Approximate values from a learned model for materials that may not exist:

We ran ML-r2SCAN+U on ordered Fe$_2$Mo$_{0.5}$W$_{0.5}$O$_6$ (space group R3) and found that its Debye-averaged speed of sound is 3.20 km/s.
When CrSnO4 (space group P21/c) is calculated with ML-r2SCAN+U, the Debye-averaged speed of sound is 4.75 km/s.
When ScCrGd$_4$ (space group Pbam) is calculated with ML-r2SCAN, the Debye-averaged speed of sound is 2.13 km/s.
We ran ML-r2SCAN on BiSbAs$_2$P$_2$ (space group P4/nmm) and found that its Debye-averaged speed of sound is 2.33 km/s.
When Cd$_5$La$_3$S$_{12}$ (space group P-62m) is calculated with ML-r2SCAN, the Debye-averaged speed of sound is 2.42 km/s.
We ran ML-r2SCAN on Zr$_2$Sc$_2$Fe$_2$Pd$_6$Au$_5$ (space group Fmmm) and found that its Debye-averaged speed of sound is 2.33 km/s.
When GaZr$_4$N$_2$Ag (space group F-43m) is calculated with ML-r2SCAN, the Debye-averaged speed of sound is 3.62 km/s.
When CuMnV4S12 (space group C2) is calculated with ML-r2SCAN+U, the Debye-averaged speed of sound is 2.43 km/s.